The ML-estimated static dielectric constant ε(0) of MgH4(ClSe)2 is close to 3.1.
The ML-estimated band gap of Ru0.56Rh0.44S1.92 is close to 1.9 electronvolts.
The ML-estimated phononic thermal conductivity of Cu1.35Mn0.426Fe0.284N0.94 (P4/nmm, No. 129) is close to 8.8 W/(m K).
The ML-estimated elastic constant C11 of Er2Hf3Si3S15 is close to 87 GPa.
The ML-estimated static dielectric constant ε(0) of MgCuMnO4 is close to 26.
The ML-estimated Young modulus of Sr0.2Ca0.8HfO3 is close to 254 gigapascals.
The ML-estimated band gap of BVH4NO4F is close to 3.9 electronvolts.
The ML-estimated band gap of Ca2NiVO6 is close to 1.0 electronvolts.